ML-r2SCAN+rVV10 gives a-Zr-La-Sc-O (cation ratio Zr:La:Sc = 65:26:9) (remark: a learned potential made the glass) an energy of formation from the elements of -3.7 eV/atom.
ML-r2SCAN+rVV10 predicts that amorphous Mg/Ta-doped SiO2 (7 cation % Mg and 4 cation % Ta) (remark: a learned potential made the glass) has an energy of formation from the elements of -3.0 eV/atom.
ML-r2SCAN+rVV10 predicts that amorphous B-doped SiO2 (3 cation % B) (remark: a learned potential made the glass) has an energy of formation from the elements of -3.0 eV/atom.
ML-r²SCAN predicts that iron-silicon-boron amorphous alloy (83 at.% Fe, 10 at.% Si and 7 at.% B) (remark: a learned potential made the glass) has an energy of formation from the elements of 0.0 eV/atom.
ML-r2SCAN+rVV10 gives amorphous arsenic-tellurium-selenium (12 at.% As, 31 at.% Te and 57 at.% Se) (remark: a learned potential made the glass) an energy of formation from the elements of 0.1 eV/atom.
ML-r2SCAN+rVV10 gives amorphous P46Ca29La25 oxide (remark: a learned potential made the glass) an energy of formation from the elements of -3.2 eV/atom.
ML-r2SCAN+rVV10 predicts that amorphous Ti60La28Hf12 oxide (remark: a learned potential made the glass) has an energy of formation from the elements of -3.5 eV/atom.
ML-r2SCAN+rVV10 gives amorphous indium-zirconium-selenium (41 at.% In, 31 at.% Zr and 28 at.% Se) (remark: a learned potential made the glass) an energy of formation from the elements of -0.5 eV/atom.
ML-r2SCAN+rVV10 predicts that a-C:H (41 at.% H, ρ = 2.080 g/cm³) (remark: a learned potential made the glass) has an energy of formation from the elements of 0.2 eV/atom.
ML-r2SCAN+rVV10 predicts that amorphous Nb26Al26In26Hf22 oxide (remark: a learned potential made the glass) has an energy of formation from the elements of -2.9 eV/atom.
ML-r2SCAN+rVV10 predicts that amorphous Sb60In25Ga10Zn5 oxide (remark: a learned potential made the glass) has an energy of formation from the elements of -1.6 eV/atom.
ML-r2SCAN+rVV10 predicts that a-Si28.1Y7O61N3.9 (remark: a learned potential made the glass) has an energy of formation from the elements of -3.0 eV/atom.